Learned estimates of DFT results for known or invented materials (not calculations):

compound	space group	method	result
OsCo3	Fm-3m	ML-r2SCAN, quasi-harmonic to first order	average linear CTE at room temperature (r2SCAN) 8.7 ppm/°C
Co2FeSb	Pmmn	ML-r2SCAN+rVV10, quasi-harmonic to first order	average linear CTE at room temperature (r2SCAN) 14.1 ppm/°C
Ti4Al4C7	P-3m1	ML-r2SCAN meta-GGA	average linear thermal expansion coefficient at room temperature 6.9 ppm/°C
MnC4	Pnnm	ML-r2SCAN meta-GGA	average linear thermal expansion coefficient at room temperature 8.3 ppm/°C
SiRh2Au2S6	P31m	ML-r2SCAN meta-GGA	average linear thermal expansion coefficient at room temperature 6.3 ppm/°C
HfNbB2	Amm2	ML-r2SCAN meta-GGA	average linear thermal expansion coefficient at room temperature 5.5 ppm/°C
V3GeC	Cmcm	ML-r2SCAN meta-GGA	average linear thermal expansion coefficient at room temperature 7.6 ppm/°C
GaGeP	Imm2	ML-r2SCAN+rVV10, quasi-harmonic to first order	average linear CTE at room temperature (r2SCAN) 5.5 ppm/°C